Machine-learning estimates, not calculations

We ran surrogate HSE06 on Re replacing a Ga atom beside substitutional Al on the Zn sublattice in InGaZnO4 (P2/m) (an ordered alloy) (remark: shallow levels aren't counted) and found that its position of the +3/+2 level above the VBM is 1.99 eV. We ran ML-HSE06 on the nearest-neighbour pair of a vacancy on the In sublattice and a single C interstitial in zinc-blende InP (remark: shallow levels aren't counted) and found that its +2/+1 level relative to the VBM is 0.11 eV. When an extra N atom between lattice sites and B at a site normally held by Si side by side in 4H-SiC (P63mc) is calculated with ML-estimated HSE06 (remark: shallow levels aren't counted), the position of the 0/-1 level above the VBM is 2.06 eV. When O on As's site next to Se on As's site in cubic GaAs is calculated with ML-estimated HSE06 (remark: shallow levels aren't counted), the transition level above valence band (+2/0) is 0.54 eV. We ran ML-HSE06 on the nearest-neighbour pair of the C_i defect and substitutional Zn on the C site in diamond (remark: shallow levels aren't counted) and found that its thermodynamic charge transition level (-1/-2) from the valence band is 4.18 eV. When S on N's site next to interstitial O in β-Si3N4 is calculated with surrogate HSE06 (remark: shallow levels aren't counted), the position of the -1/-3 level above the VBM is 5.61 eV. When the S_O-C_i complex in rutile TiO2 is calculated with ML-HSE06 (remark: shallow levels aren't counted), the position of the +1/0 level above the VBM is 2.6 eV. We ran estimated HSE06 on O on F's site next to interstitial Cl in CaF2 (Fm-3m) (remark: shallow levels aren't counted) and found that its ε(+1/0) − E_V is 2.61 eV. When Sc on Mg's site next to Sr on Mg's site in MgO (Fm-3m) is calculated with ML-estimated HSE06 (remark: shallow levels aren't counted), the location of ε(+1/0) above the valence band edge is 6.18 eV. We ran ML-estimated HSE06 on the Ag-on-Hf substitution as a nearest neighbour of Sn at a site normally held by Hf in monoclinic HfO2 (remark: shallow levels aren't counted) and found that its thermodynamic -2/-3 level above the valence band is 2.05 eV. We ran ML-estimated HSE06 on La on Si's site next to interstitial Ni in zircon, ZrSiO4 (remark: shallow levels aren't counted) and found that its transition level above valence band (+1/0) is 3.01 eV. We ran ML-HSE06 on the O-on-N substitution and Se at a site normally held by O side by side in sinoite (Si2N2O) (remark: shallow levels aren't counted) and found that its thermodynamic charge transition level (-1/-3) from the valence band is 6.13 eV. When S at an O site paired with a Fe interstitial in α-Al2O3 is calculated with ML-estimated HSE06 (remark: shallow levels aren't counted), the energy of the +3/+2 transition above the valence band top is 1.57 eV. When the Sr_B-V_N pair in h-BN (P63/mmc) is calculated with estimated HSE06 (remark: shallow levels aren't counted), the +2/+1 level, VBM-referenced is 0.12 eV. We ran ML-HSE06 on a Mn atom at an interstitial site beside Sb replacing a La atom in hexagonal La2O3 (remark: shallow levels aren't counted) and found that its +6/+5 level relative to the VBM is 1.02 eV. When Al on Y's site next to C on O's site in bixbyite Y2O3 is calculated with estimated HSE06 (remark: shallow levels aren't counted), the thermodynamic +1/0 level above the valence band is 3.51 eV. When Si at a site normally held by Al directly beside the Cl_N substitutional defect in wurtzite AlN is calculated with ML-estimated HSE06 (remark: shallow levels aren't counted), the transition level above valence band (+3/+1) is 3.44 eV. We ran estimated HSE06 on the nearest-neighbour pair of Sr occupying one Sn site and substitutional Ga on the Sn site in rutile SnO2 (remark: shallow levels aren't counted) and found that its (0/-1) level measured from the valence band maximum is 0.98 eV. When an extra Ga atom between lattice sites and Ga on the P sublattice side by side in cubic GaP is calculated with surrogate HSE06 (remark: shallow levels aren't counted), the thermodynamic +2/+1 level above the valence band is 0.16 eV. We ran estimated HSE06 on an extra, interstitial Co atom beside a vacancy on the O site in hafnon, HfSiO4 (remark: shallow levels aren't counted) and found that its +4/+3 ionization level above the VBM is 2.02 eV. We ran ML-HSE06 on the 1NN complex of W at a site normally held by Zr with an interstitial Ni atom in monoclinic ZrO2 (P21/c) (remark: shallow levels aren't counted) and found that its 0/-1 charge-state transition energy above the VBM is 4.62 eV. When the Lu_Ga-N_O complex in beta-Ga2O3 (C2/m) is calculated with ML-predicted HSE06 (remark: shallow levels aren't counted), the +4/+2 charge-state transition energy above the VBM is 0.76 eV. When C on the O site paired with an extra, interstitial Li atom in α-quartz SiO2 is calculated with estimated HSE06 (remark: shallow levels aren't counted), the transition level above valence band (0/-1) is 4.35 eV. We ran ML-estimated HSE06 on Fe in place of one Zn atom beside As substituting for O in wurtzite ZnO (remark: shallow levels aren't counted) and found that its +2/+1 thermodynamic level (from VBM) is 0.31 eV. When Zn substituting for Ga and Ba substituting for Ga side by side in wurtzite GaN is calculated with ML-estimated HSE06 (remark: shallow levels aren't counted), the 0/-1 ionization level above the VBM is 1.02 eV. We ran ML-estimated HSE06 on the Cr_i-Cr_i pair in Si-I (remark: shallow levels aren't counted) and found that its transition level for +2/+1 relative to the VBM is 0.51 eV. When C on the Zn sublattice next to Ca substituting for Zn in sphalerite ZnTe is calculated with surrogate HSE06 (remark: shallow levels aren't counted), the energy of the +2/0 transition above the valence band top is 0.79 eV. We ran estimated HSE06 on W in place of one Ge atom next to a Ge_i interstitial in rutile GeO2 (remark: shallow levels aren't counted) and found that its thermodynamic +4/+3 level above the valence band is 2.06 eV. When a Na atom at an interstitial site beside Zn on the Sc site in cubic Sc2O3 is calculated with ML-estimated HSE06 (remark: shallow levels aren't counted), the (+2/+1) level measured from the valence band maximum is 0.46 eV. We ran ML-HSE06 on C at a site normally held by O immediately neighbouring one Li atom in place of a host Be atom in wurtzite BeO (remark: shallow levels aren't counted) and found that its +2/+1 ionization level above the VBM is 2.37 eV. When substitutional Ag on the In site paired with a single Si atom replacing In at nearest-neighbour distance in bixbyite In2O3 is calculated with estimated HSE06 (remark: shallow levels aren't counted), the +1/0 level relative to the VBM is 0.97 eV. When a H interstitial beside a N atom occupying an As site in zinc-blende AlAs is calculated with ML-HSE06 (remark: shallow levels aren't counted), the energy of the +1/-1 transition above the valence band top is 1.15 eV.